Cs7SiH2Pd7S15O7 (P21/c) was studied in ML-r2SCAN, where its r²SCAN energy gap without spin-orbit interaction equals 0.94 eV.
Within ML-r2SCAN, molybdomenite (PbSeO$_3$) is found to have an estimated band gap volume deformation potential of -0.63 eV.
ScSI (Pmmn) was studied in ML-r2SCAN with spin–orbit coupling, where its valence-band spin splitting equals 0.00 meV.
Hf2NbCo (Fm-3m) was studied in ML-r2SCAN, where its ε$_2$ at 1 eV excluding the intraband (Drude) term equals 45.6.
Sc$_4$MnRu$_3$ (I4/mmm) was studied in ML-r2SCAN, where its DOS at E$_F$ equals 0.498 per eV per atom.
YMgFeSnO$_6$ (Pc) was studied in ML-r2SCAN+U, where its elastic constant C$_{11}$ equals 300 GPa.
The (102) face of CaCd$_2$BeTe$_4$ (I$\bar{4}$) was studied in ML-r2SCAN, where its E$_{SS}$ − E$_V$ (filled surface states) equals 0.228 eV.
Hf$_2$Nb$_4$Al$_3$N$_3$ (C2/c) was studied in ML-r2SCAN, where its ρ·λ equals 25.6 ×10⁻¹⁶ Ω m².